Estimated by a model fitted to DFT

R-3m Bi(01-12) on P63/mmc V2AlC(0001); ML-predicted r2SCAN+rVV10; work of separation: 2.91 J/m²
P42/mnm CrO2(100) on I4/mmm SnF4(001); ML-predicted r2SCAN+rVV10 (remark: this method failed a lab check: work of separation); work of separation: 0.8 J/m²
I4/mmm In(001) on Cmcm HfSi2(010); ML-predicted r2SCAN+rVV10; work of separation: 2.1 J/m²
hexagonal Sr (0001)/hexagonal La (0001); ML-predicted r2SCAN+rVV10; work of separation: 1.18 J/m²
monoclinic Pt6Si5 (001)/monoclinic Co2Al9 (101); ML-predicted r2SCAN+rVV10; work of separation: 3.38 J/m²
orthorhombic FeAl6 (111)/tetragonal Ta2Ni (101); ML-predicted r2SCAN+rVV10; work of separation: 4.33 J/m²
I4/mcm Ta2Ni(110) on Cmcm Ca3VN3(010); ML-predicted r2SCAN+rVV10 (remark: this method failed a lab check: work of separation); work of separation: 2.83 J/m²
AlB2-type YSi2 (10-10)/orthorhombic Ru5Si3 (010); ML-predicted r2SCAN+rVV10; work of separation: 3.99 J/m²
cubic Ca (100)/hexagonal YGa2 (10-11); ML-predicted r2SCAN+rVV10; work of separation: 1.7 J/m²
body-centered tetragonal In (110)/tetragonal Nb5Te4 (100); ML-predicted r2SCAN+rVV10; work of separation: 0.7 J/m²
orthorhombic perovskite NaMgF3 (010)/orthorhombic Bi2GeO5 (110); ML-predicted r2SCAN+rVV10; work of separation: 0.86 J/m²
La (001)/calcite-type CaCO3 (10−14); ML-predicted r2SCAN+rVV10 (remark: this method failed a lab check: a work of adhesion's change between two substrates); work of separation: 0.61 J/m²
antiperovskite Ti3InN (100)/cubic Ge (100); ML-predicted r2SCAN+rVV10 (remark: this method failed a lab check: work of separation); work of separation: 3.57 J/m²
anti-ThCr2Si2-type La2BiO2 (103)/L10 MnPt (101); ML-predicted r2SCAN+rVV10; work of separation: 1.59 J/m²
cubic ZnAl2O4 (110)/cubic CuBr (110); ML-predicted r2SCAN+rVV10; work of separation: 0.81 J/m²
C49 ZrSi2 (010)/cubic RbCaF3 (100); ML-predicted r2SCAN+rVV10 (remark: this method failed a lab check: work of separation); work of separation: 1.09 J/m²
rhombohedral MoB2 (10-14)/tetragonal Fe2B (101); ML-predicted r2SCAN+rVV10; work of separation: 3.84 J/m²
orthorhombic Ti6Ge5 (010)/cubic LaZn (100); ML-predicted r2SCAN+rVV10; work of separation: 2.75 J/m²
hexagonal MoSe2 (0001)/cubic BeS (111)B; ML-predicted r2SCAN+rVV10; work of separation: 0.46 J/m²
bcc Na (110)/cubic KZnF3 (110); ML-predicted r2SCAN+rVV10 (remark: this method failed a lab check: work of separation); work of separation: 0.84 J/m²
monoclinic HgCdO2 (100)/orthorhombic Sr2PdO3 (001); ML-predicted r2SCAN+rVV10; work of separation: 0.88 J/m²
rutile IrO2 (110)/cubic KHgF3 (110); ML-predicted r2SCAN+rVV10 (remark: this method failed a lab check: work of separation); work of separation: 2.11 J/m²
hexagonal Zn (10-10)/rhombohedral CaGa2As2 (10-14); ML-predicted r2SCAN+rVV10 (remark: this method failed a lab check: work of separation); work of separation: 0.91 J/m²
orthorhombic AlGaN2 (010) [wurtzite (10-10)]/trigonal Cs2PtC2 (11-20); ML-predicted r2SCAN+rVV10; work of separation: 0.82 J/m²